Estimates for ideal, clean interfaces

formula; functional; remark; W_sep [J/m^2]
RbDyO₂(0001) [R3̄m] with a W₂C(101) [Pbcn] overlayer; surrogate r²SCAN+rVV10; this method failed a lab check: work of separation; 0.56
BaCl₂(100) [Pnma] with a NbSb₂(101̄) [C2/m] overlayer; surrogate r²SCAN+rVV10; this method failed a lab check: work of separation; 0.33
YbIn(100) [Pm3̄m] with a Mo₃Ge(100) [Pm3̄n] overlayer; surrogate r²SCAN+rVV10; -; 2.94
P(010) [Cmce] with a TbTe(100) [Fm3̄m] overlayer; surrogate r²SCAN+rVV10; this method failed a lab check: work of separation; 0.83
Fm-3m ZrN(100) on I-42d CuInSe2(110); surrogate r²SCAN+rVV10; this method failed a lab check: work of separation; 1.26
HfRu(100) [Pm3̄m] with a MnGa(001) [P4/mmm] overlayer; surrogate r²SCAN+rVV10; -; 4.34
CdS(111)B [F4̄3m] with a CuI(101̄0) [P6₃mc] overlayer; surrogate r²SCAN+rVV10; -; 0.33
CaPtO₃(010) [Cmcm] with a CuInSe₂(101) [I4̄2d] overlayer; surrogate r²SCAN+rVV10; -; 1.17